BaCu4P4 in P-3m1, neutral vacant copper site, at the Cu-rich extreme
functional: ML-r²SCAN
E_f: 0.51 eV

Lu3Ga5O12 garnet, neutral vacant lutetium site, at the Lu-rich extreme
functional: ML-r²SCAN
E_f: 15.15 eV

La5YCo3 in C2/m, neutral vacant yttrium site, at the Y-rich extreme
functional: ML-LDA
E_f: 1.82 eV

Cu2ZnGeSe2S2 in C2, neutral vacant sulfur site, at the S-rich extreme
functional: ML-r²SCAN
E_f: 2.28 eV

ScTiCo2Ge2 in P-6m2, neutral vacant cobalt site, at the Co-rich extreme
functional: ML-r²SCAN
E_f: 0.60 eV

V12CrSi2P in P-31m, neutral vacant chromium site, at the Cr-rich extreme
functional: ML-r²SCAN
E_f: 2.54 eV

BaCu2O3 in Pmmn, neutral vacant oxygen site, at the O-rich extreme
functional: ML-r²SCAN
E_f: 2.48 eV

BaPt3Ir2 in P6/mmm, neutral vacant platinum site, at the Pt-rich extreme
functional: ML-r²SCAN
E_f: 1.35 eV

Sr4CoMn2O9 in P1, neutral vacant cobalt site, at the Co-rich extreme
functional: ML-r²SCAN+U
E_f: 2.72 eV

Mg2In2S5 in R3m, neutral vacant sulfur site, at the S-rich extreme
functional: ML-r²SCAN+rVV10
E_f: 1.55 eV

KNa2Ca14V8Bi7O46 in Cmc21, neutral vacant oxygen site, at the O-rich extreme
functional: ML-r²SCAN
E_f: 3.52 eV

MgIrPdSn in F-43m, neutral vacant palladium site, at the Pd-rich extreme
functional: ML-r²SCAN
E_f: 0.43 eV